Machine-learning estimates, not calculations

## Pmmn Cu3Al(021) on P6_3/mmc Mg(0001)
estimated r2SCAN+rVV10 results
work of separation: 2 J/m2

## P6_3mc ZnO(11-20) on I4_1/a SrMoO4(001)
estimated r2SCAN+rVV10 results
work of separation: 1.2 J/m2

## I4/m Ti5Se4(110) on Fm-3m Tl2PtCl6(100)
estimated r2SCAN+rVV10 results
remark: this method failed a lab check: work of separation
work of separation: 0.6 J/m2

## Cmcm Nb2B3(010) on P6_3mc GaN(10-10)
estimated r2SCAN+rVV10 results
remark: this method failed a lab check: work of separation
work of separation: 2.8 J/m2

## P2_1/m Ir4Si5(001) on P-6m2 WN(10-12)
estimated r2SCAN+rVV10 results
work of separation: 4.6 J/m2

## F-43m CdSe(110) on Pnma LaYO3(100)
estimated r2SCAN+rVV10 results
work of separation: 1.1 J/m2

## Cmcm YSi(111) on Fm-3m CaS(100)
estimated r2SCAN+rVV10 results
remark: this method failed a lab check: work of separation
work of separation: 0.6 J/m2

## P6_3/mmc Re(0001) on P6_3/m Nb3S4(10-10)
estimated r2SCAN+rVV10 results
work of separation: 2.2 J/m2

## Fm-3m Au(110) on Fm-3m LiI(111)
estimated r2SCAN+rVV10 results
remark: this method failed a lab check: work of separation
work of separation: 0.7 J/m2

## Fm-3m NaI(110) on R-3m KPrTe2(10-14)
estimated r2SCAN+rVV10 results
work of separation: 0.3 J/m2

## Ti(0001) on C-terminated W2C(110)
estimated r2SCAN+rVV10 results
remark: this method has passed no lab check, and failed one on pairs that react
work of separation: 5.4 J/m2

## I4/mcm Fe2B(101) on Cmcm Pd3S(111)
estimated r2SCAN+rVV10 results
work of separation: 3 J/m2